Q: What does ML-HSE06 give for Rb2Na5O2Br3 in I4/mmm?
A: The estimated band gap is 3.0 eV.

Q: What does ML-r2SCAN+rVV10 give for Sn18.5Ga12.5Hf3.2In1.4O64.3 glass (remark: a learned potential made the glass)?
A: The formation energy relative to the pure elements is -2.0 eV atom⁻¹.

Q: What does ML-r2SCAN give for Lu and La on each other's sites in LaLuO3 in Pnma (charge: 0)?
A: The energy cost of swapping two nearby atoms is 1.9 eV.

Task: estimate the ML-r2SCAN result for a dilute Hf solute in Ti in Im-3m.
Answer: E_sol relative to the pure solute element 0.3 eV

Q: What does ML-r2SCAN+rVV10 with HSE06 band edges give for a MnGa (001)/Rb2O (100) Schottky contact, fit 2 (remark: this method failed a lab check)?
A: The Schottky barrier height for electrons is 2.2 eV.

Task: estimate the ML-r2SCAN result for a (1 1 6) slab of Sc3Ti4N8 in I4/mmm.
Answer: adsorption energy E_ads of N at the r2SCAN level 0.6 eV

Task: estimate the ML-HSE06 result for NaBaYWO6 in F-43m.
Answer: estimated band gap 3.9 eV

Q: What does ML-r2SCAN, quasi-harmonic to first order give for NaSrBi in P-62m?
A: The average linear CTE at 300 K (r2SCAN) is 20 ppm/°C.

Task: estimate the ML-r2SCAN+rVV10 with HSE06 band edges result for P63/mmc V2AlC(0001) on P42/nmc ZrO2(101) (remark: this method failed a lab check).
Answer: Schottky barrier height for electrons 1.2 eV

Q: What does ML-PBEsol give for Mn2Ga3Sb4 in Cmce?
A: The shear modulus μ is 34 GPa.

Task: estimate the ML-r2SCAN+rVV10 with HSE06 band edges result for cubic C (111) on a Bi2Al4O9 (100) substrate.
Answer: VBO (film − the substrate) -0.9 eV

Q: What does ML-r2SCAN with HSE06 band edges give for a TiSe/6H-SiC (000-1) Schottky junction (remark: this method failed a lab check)?
A: The Schottky barrier height for electrons is 1.2 eV.